Neural-network predictions for real and hypothetical materials.

formula	symmetry	case	functional	remark	result
Ti3Cr2Ni	P4/mmm	-	ML-r2SCAN	-	imaginary dielectric function ε_2 (interband only) at 2 eV 20
Y2Bi	I4/mmm	-	ML-r2SCAN	-	density of states at the Fermi level 0.8 per eV per atom
YCd2Ge2O3F5	Ccce	-	ML-r2SCAN+rVV10	-	predicted min. direct gap 2.7 eV
Zn29CdTe24S6	C2	-	ML-HSEsol	-	net magnetic moment μ 0.00 μB per atom
SnGePd4Pt2	P-62m	-	ML-r2SCAN	-	imaginary dielectric function ε_2 (interband only) at 1 eV 39
Nd6Tl2In3N3O10	P-1	at 300 K	ML-r2SCAN	-	lattice thermal conductivity at a crystallite size of 100 nm 1.5 W m⁻¹ K⁻¹
Ti4MoAu3	P4/mmm	-	ML-r2SCAN	-	E_coh with spin-orbit coupling 4.8 eV atom⁻¹
La3Cu3Bi4	I-43d	Eu_{La} center, in the growth that favours it most	ML-r2SCAN+rVV10 with HSE06 band edges	further charges may be stable	charge-state 0 formation energy (E_F at the VB maximum) 0.4 eV